Surrogate-model predictions

## cubic CdSe (100) with a LiI (110) overlayer
ML-estimated r²SCAN+rVV10 results
work of separation: 0.33 J/m²

## InGaSb$_{2}$ (100) [zincblende (110)] with a Ni$_{3}$Ge (100) overlayer
ML-estimated r²SCAN+rVV10 results
remark: this method failed a lab check: work of separation
work of separation: 2.9 J/m²

## CuGaS$_{2}$ (103) with a FePd (001) overlayer
ML-estimated r²SCAN+rVV10 results
remark: this method failed a lab check: work of separation
work of separation: 2.65 J/m²

## CdP$_{2}$ (100) with a Sr$_{2}$Sn (001) overlayer
ML-estimated r²SCAN+rVV10 results
work of separation: 1.03 J/m²

## ZrNi$_{3}$ (10$\bar{1}$0) with a Ti$_{6}$O (0001) overlayer
ML-estimated r²SCAN+rVV10 results
work of separation: 5.18 J/m²

## Fm-3m Au(100) on P21/c Ba2TiO4(010)
ML-estimated r²SCAN+rVV10 results
remark: this method failed a lab check: work of separation
work of separation: 0.69 J/m²

## 4H-type SiC (10$\bar{1}$0) with a RuAl (110) overlayer
ML-estimated r²SCAN+rVV10 results
remark: this method failed its lab check
work of separation: 3.3 J/m²

## hexagonal BN (0001) with an YB$_{2}$ (10$\bar{1}$0) overlayer
ML-estimated r²SCAN+rVV10 results
remark: this method failed a lab check: work of separation
work of separation: 0.76 J/m²